Estimates, from a fitted model

# ML-estimated hardness [GPa]
Cl4Sn: 0.56
B6Zr: 25.4
CdCrLa: 2.04
Pt0.891Ru0.099Pd0.08O2: 11.1
Pb0.95Fe0.04Nb1.96Ti0.05Ru0.01O6: 4.61
Nb0.03B4.2W0.97: 37.7
Au0.4Pd0.6: 1.40
Cu1.1Pt0.83Pd0.14Bi0.679Sb0.291S2.96: 1.70
Hg2Se4Si: 1.38
Hf0.31Ti0.69C: 27.1